Values estimated by a neural network for materials that may not exist.

ML-HSE06 with spin–orbit coupling predicts that the Si0.78125Ge0.21875/Si0.15625Ge0.84375 heterojunction, coherently strained to (001)-oriented Si (remark: this method failed a lab check) has a conduction band offset (Si0.15625Ge0.84375 relative to Si0.78125Ge0.21875) of 0.2 eV.
ML-HSE06 with spin–orbit coupling gives the AlAs0.1875Sb0.8125/Al0.25Ga0.75As0.125Sb0.875 heterojunction, coherently strained to (001)-oriented InAs (remark: this method failed a lab check) a conduction band offset (Al0.25Ga0.75As0.125Sb0.875 relative to AlAs0.1875Sb0.8125) of -0.3 eV.